Estimated by a model fitted to DFT

| crystal | case | method | remark | +2/+1 level below the conduction band minimum [eV] |
|---|---|---|---|---|
| rutile SnO2 | nearest-neighbor pair of substitutional Si on the Sn sublattice and Al at a Sn site | surrogate HSE06 | shallow levels aren't counted | 2.77 |